Estimates for ideal, clean interfaces

R-3m Bi(0001) on Fd-3m ZrMo2(111) by surrogate r²SCAN+rVV10 => interfacial work of separation 2.35 J m⁻²
P4/mmm FeNi(001)/R-3m PtTe(0001) by surrogate r²SCAN+rVV10 => interfacial work of separation 1.67 J m⁻²
Pm-3m Ti3AlN(110)/Cmc2_1 BaZnF4(010) by surrogate r²SCAN+rVV10 (remark: this method failed a lab check: work of separation) => interfacial work of separation 1.64 J m⁻²
Pm-3m TbMg(100)/I-42d CuAlSe2(110) by surrogate r²SCAN+rVV10 (remark: this method failed a lab check: work of separation) => interfacial work of separation 2.24 J m⁻²
Ibam V6Si5(110)/Pnma Pt2Ge3(100) by surrogate r²SCAN+rVV10 => interfacial work of separation 3.11 J m⁻²
Pm-3m LaZn(110)/Pnma CaTiO3(001) by surrogate r²SCAN+rVV10 (remark: this method failed a lab check: work of separation) => interfacial work of separation 1.93 J m⁻²
P6/mmm LaCu2(0001) on P-3m1 CaO2H2(0001) by surrogate r²SCAN+rVV10 (remark: this method failed a lab check: work of separation) => interfacial work of separation 0.49 J m⁻²
Fd-3m CoAl2O4(110)/R-3m KPrO2(10-14) by surrogate r²SCAN+rVV10 => interfacial work of separation 1.16 J m⁻²
Pb(111) in contact with GaPO4(01−12) by surrogate r²SCAN+rVV10 (remark: this method failed a lab check: a work of adhesion's change between two substrates) => interfacial work of separation 0.31 J m⁻²
P6_3/mmc Ho(10-10)/Pm-3m CsCl(100) by surrogate r²SCAN+rVV10 (remark: this method failed a lab check: work of separation) => interfacial work of separation 0.49 J m⁻²
Fm-3m YH2(111)/Fm-3m K2Se(110) by surrogate r²SCAN+rVV10 (remark: this method failed a lab check: work of separation) => interfacial work of separation 0.5 J m⁻²
Fm-3m Rh(100)/F-43m GaN(110) by surrogate r²SCAN+rVV10 (remark: this method failed a lab check: work of separation) => interfacial work of separation 2.9 J m⁻²
Pm-3m HoTl(111)/Fm-3m NiSi2(110) by surrogate r²SCAN+rVV10 => interfacial work of separation 2.33 J m⁻²
P6_3/mcm Y5Ge3(0001)/Pm-3m NiAl(111) by surrogate r²SCAN+rVV10 => interfacial work of separation 3.11 J m⁻²
I4/mmm Pt2Si(101)/P6_3/mmc AlTi4N3(0001) by surrogate r²SCAN+rVV10 => interfacial work of separation 4.54 J m⁻²
Cd(0001) in contact with LaAlO3(10−10) by surrogate r²SCAN+rVV10 (remark: this method failed a lab check: a work of adhesion's change between two substrates) => interfacial work of separation 0.51 J m⁻²
P6_3/mmc Pm(0001)/Fm-3m LiI(111) by surrogate r²SCAN+rVV10 (remark: this method failed a lab check: work of separation) => interfacial work of separation 0.81 J m⁻²
Im-3m Nb(111)/Pm-3m BaMoO3(100) by surrogate r²SCAN+rVV10 => interfacial work of separation 3.48 J m⁻²
Fm-3m PaN(100)/Pm-3m YPt3(110) by surrogate r²SCAN+rVV10 => interfacial work of separation 4.46 J m⁻²
Pm-3m ScRh3(110) on P43212 ZnP2(001) by surrogate r²SCAN+rVV10 (remark: this method failed a lab check: work of separation) => interfacial work of separation 2.91 J m⁻²
Al(111) in contact with N-terminated tungsten carbide-structured TaN(0001) by surrogate r²SCAN+rVV10 (remark: this method has passed no lab check, and failed one on pairs that react) => interfacial work of separation 4.31 J m⁻²
P6_3/mmc Tm(0001)/I-42d CuAlS2(101) by surrogate r²SCAN+rVV10 (remark: this method failed a lab check: work of separation) => interfacial work of separation 2.48 J m⁻²
Pm-3m HoRh(110)/P3_121 GaPO4(10-12) by surrogate r²SCAN+rVV10 (remark: this method failed a lab check: work of separation) => interfacial work of separation 2.67 J m⁻²
P4_2/mnm Ti2N(210)/Fm-3m TaN(100) by surrogate r²SCAN+rVV10 => interfacial work of separation 3.75 J m⁻²
F-43m TiCoSb(100)/Pm-3m CsAu(110) by surrogate r²SCAN+rVV10 => interfacial work of separation 1.07 J m⁻²
P6_3/mmc AuSn(10-10)/P4/mmm PdHg(110) by surrogate r²SCAN+rVV10 => interfacial work of separation 1.49 J m⁻²
Fm-3m Ir(111)/Fm-3m ZrB12(110) by surrogate r²SCAN+rVV10 => interfacial work of separation 5.77 J m⁻²
Pbcn Rh2O3(010)/Pnma GdAlO3(100) by surrogate r²SCAN+rVV10 => interfacial work of separation 2.97 J m⁻²
Pm-3m PaIr3(100)/Pm-3m SrZrO3(110) by surrogate r²SCAN+rVV10 (remark: this method failed a lab check: work of separation) => interfacial work of separation 1.95 J m⁻²
P-6m2 WN(10-12)/Cmce Ba2PdF6(100) by surrogate r²SCAN+rVV10 (remark: this method failed a lab check: work of separation) => interfacial work of separation 1.79 J m⁻²
Fm-3m Ag(100)/P-3m1 HfS2(0001) by surrogate r²SCAN+rVV10 (remark: this method failed a lab check: work of separation) => interfacial work of separation 0.79 J m⁻²
I-42m Cu2ZnSiTe4(001)/Pm-3m BaSnO3(100) by surrogate r²SCAN+rVV10 => interfacial work of separation 0.95 J m⁻²